* Ta4In6Cu2Bi9 in I-42m: ML-r2SCAN+rVV10 total DOS at the Fermi energy 0.383 per eV per atom
* Ta₂VRu in No. 123, (211)-oriented surface: ML-r²SCAN average surface stress (fxx + fyy)/2 (positive in tension) 3.01 N/m
* Tl(0001) on TiO2-ended BaTiO3(001) (cubic perovskite structure): ML-r2SCAN+rVV10 (remark: this method failed a lab check) effective work of adhesion min(W_sep, 2γ_metal) 0.72 J/m^2
* a-Si₀.₉Al₀.₀₅B₀.₀₅O₀.₈₇₆N₀.₇₁₆: ML-r2SCAN+rVV10 (remark: a learned potential made the glass) avg. CN of cations 3.93
* In₃Sn₂ in No. 166: ML-r²SCAN E_coh with spin-orbit coupling 2.47 eV atom⁻¹
* HfCr2As3 in P63/mmc: ML-r²SCAN imaginary dielectric function ε2 (interband only) at 1.5 eV 20.4
* CaYNiSnPd₂ in No. 99: ML-r²SCAN reflectance dip wavelength 470 nm
* Sn3W(AsO4)6 in R3: ML-r²SCAN basal-plane hole effective mass 24.6 m₀